Surrogate-model predictions for known or invented materials (not first-principles results):

HgICl (Cmc21) / ML-r2SCAN+rVV10 / bulk modulus K 13.1 GPa